Estimated by a model fitted to DFT

Calculations on a film of TiC(100) on NdCd(100) with ML-r2SCAN+rVV10 yield a work of separation of 2.18 J/m².
Calculations on the Co-terminated CoSi(111)/Sc(0001) interface with ML-r2SCAN+rVV10 (remark: this method has passed no lab check, and failed one on pairs that react) yield a work of separation of 3.78 J/m².
With ML-r2SCAN+rVV10, we obtain for a film of Pd₂Ge(112̄1) on Mo(110) a work of separation of 3.85 J/m².
Calculations on P21/m HfS3(001) on Fd-3m Ge(110) with ML-r2SCAN+rVV10 yield a work of separation of 0.48 J/m².